Predictions of a model fitted to DFT for possibly hypothetical materials (not simulated directly):

When a-SiO<sub>2</sub>/(Mg,Sr)O<sub>x</sub>/a-HfO<sub>2</sub> (interlayer with Mg:Sr = 50:50 and 3.6×10¹⁴ cations cm⁻²) is calculated with ML-r2SCAN meta-GGA (remark: a learned potential made the glass; this method failed a lab check; the HfO2 is largely crystalline), the shift in threshold voltage is -0.820 V.
When a-SiO<sub>2</sub>/(Sc,Nb)O<sub>x</sub>/a-HfO<sub>2</sub> (Sc:Nb = 50:50 in the interlayer) is calculated with ML-r2SCAN meta-GGA (remark: a learned potential made the glass; this method failed a lab check; the HfO2 is largely crystalline), the shift in threshold voltage is -0.106 V.